Predictions of a model fitted to DFT

1. tetragonal ZrRh2Pt5Al4 (P4/mmm): ML-DFT (r2SCAN) intraband plasma frequency 3.82 eV
2. tetragonal Pd4PtSr5 (P4/mmm): ML-DFT (r2SCAN) intraband plasma frequency 2.97 eV
3. Y4AlCu4Ni3Rh (C2/m): ML-DFT (r2SCAN) intraband plasma frequency 3.32 eV
4. monoclinic Sc2RhGeSi (C2/m): ML-DFT (r2SCAN) intraband plasma frequency 2.55 eV
5. monoclinic Zn3Ga2Sr (C2/m): ML-DFT (r2SCAN) intraband plasma frequency 4.64 eV
6. tetragonal Y2AlGa2Rh (P4/mmm): ML-DFT (r2SCAN) intraband plasma frequency 3.70 eV
7. rhombohedral ZrV6Sn4 (R-3m): ML-DFT (r2SCAN) intraband plasma frequency 2.06 eV
8. orthorhombic MoRh2Ga (Pmmn): ML-DFT (r2SCAN) intraband plasma frequency 4.04 eV
9. tetragonal Al5Sc4In4 (I4/m): ML-DFT (r2SCAN) intraband plasma frequency 3.38 eV
10. tetragonal SrFeInP (P4/nmm): ML-r²SCAN+rVV10 intraband plasma frequency 4.14 eV
11. FeTa2Tl4 (Aem2): ML-DFT (r2SCAN) intraband plasma frequency 2.78 eV
12. Ru3Ta2MoB4 (Amm2): ML-DFT (r2SCAN) intraband plasma frequency 3.81 eV